compound & space group & system & method & remark & result \\
\hline
NiP$_{4}$N$_{3}$ & P6$_{3}$/mmc & - & ML-r2SCAN & - & E$_{f}$ -0.17 eV/atom \\
Sn$_{0.0625}$Si$_{0.9375}$/Ge heterojunction on Si$_{0.875}$Ge$_{0.125}$(001) & - & - & ML-HSE06 with spin–orbit coupling & this method failed a lab check & valence-band edge of the first layer above that of the second layer -0.79 eV \\
YHf2Zr6Al3 & P4mm & - & ML-r2SCAN & - & shear modulus 47.9 GPa \\
Nb$_{3}$Si$_{2}$(111) [P4/mbm] on PdCoO$_{2}$(01$\bar{1}$5) [R$\bar{3}$m] & - & - & ML-r²SCAN+rVV10 & this method failed a lab check & work of separation W$_{sep}$ 3.67 J m⁻² \\
Ge$_{32}$S$_{16}$Sb$_{10}$Te$_{42}$ glass & - & - & ML-r²SCAN with HSE06's shift & a learned potential made the glass; this method failed a lab check & predicted Tauc band gap 0.64 eV \\
Zr$_{3}$GaFe$_{10}$Si$_{2}$ & P$\bar{4}$m2 & - & ML-r²SCAN+D4 & - & predicted band gap 0.00 eV \\
triclinic C₁₈H₁₅AlCl₃P & P-1, no. 2 & - & ML-r²SCAN+rVV10 & - & electron effective mass 5.7 m_0 \\
ScBi$_{3}$O$_{6}$ & P$\bar{1}$ & interstitial hydrogen atom & an ML model of the study of a defect (r²SCAN, against HSE06's band edges) & further charges may be stable & ΔE$_{f}$ of the defect at midgap under optimal growth conditions for its formation 0.22 eV \\
Te$_{0.58}$Si$_{0.42}$O$_{2}$ glass & - & - & ML-r²SCAN with HSE06's shift & a learned potential made the glass; this method failed a lab check & predicted Tauc band gap 3.73 eV \\
PrOH(001) [P4/nmm]/Si(100) [Fd$\bar{3}$m] junction & - & - & ML-r²SCAN+rVV10 with HSE06 band edges & 4f levels left out & valence-band edge of the film above that of the substrate -1.89 eV \\
amorphous Zr67La33 oxide & - & - & ML-r²SCAN+rVV10 & a learned potential made the glass & material density 5.75 g/cc \\
NaI(100) [Fm$\bar{3}$m] on Y$_{6}$WO$_{12}$(10$\bar{1}$1) [R$\bar{3}$] & - & - & ML-r²SCAN+rVV10 & this method failed a lab check & work of separation W$_{sep}$ 0.77 J m⁻² \\
Sr$_{8}$As$_{5}$H & I$\bar{4}$ & - & ML-r2SCAN & - & r2SCAN-calculated ε$_{inf}$ 7.47 \\
Hf$_{2}$ZrGe$_{2}$(201) & P4/mbm & - & ML-r2SCAN & - & work function Φ 4.13 eV \\
Cd$_{2}$AgSbSe$_{3}$S & Pnma & selenium vacancy diffusion, ion charge: -2, path: the easiest & ML-HSE06 on a learned potential's paths & - & barrier height for migration 0.74 eV \\
Ga$_{5}$Si$_{2}$(100) & C2/c & - & ML-r2SCAN & - & γ$_{surf}$ 0.56 J m⁻² \\
In$_{2}$O$_{3}$-ZnO-HfO$_{2}$-SiO$_{2}$ glass (31.8 mol% HfO$_{2}$, 17.6 mol% In$_{2}$O$_{3}$ and 15.3 mol% SiO$_{2}$, balance ZnO) & - & - & ML-r²SCAN+rVV10 & a learned potential made the glass & formation energy -2.50 eV/atom \\
Sr$_{2}$PdZrO$_{6}$(100) & P2$_{1}$/c & - & ML-r2SCAN & - & E$_{ads}$(S) from r2SCAN -0.55 eV \\
SrCoRhP$_{2}$(112) & I$\bar{4}$m2 & - & ML-r2SCAN & - & γ$_{surf}$ 0.91 J m⁻² \\
Ca$_{2}$BeZn$_{2}$Se$_{5}$(310) & Cmc2$_{1}$ & - & ML-r²SCAN+rVV10 & - & γ$_{surf}$ 0.59 J m⁻² \\
Li$_{3}$Zn$_{3}$Fe$_{4}$Ni$_{2}$ & P$\bar{3}$m1 & - & ML-r2SCAN & - & Drude plasma frequency 5.01 eV \\
B$_{31}$Co$_{51}$Si$_{18}$ glass & - & - & ML-r2SCAN & a learned potential made the glass & material density 6.98 g/cc \\
Ga$_{9}$S$_{18}$Se$_{66}$Si$_{7}$ glass & - & - & ML-r²SCAN+D3 & a learned potential made the glass & formation energy -0.16 eV/atom \\
amorphous Sn54Ge31W15 oxide & - & - & ML-r2SCAN & a learned potential made the glass & low-frequency dielectric constant 11.7 \\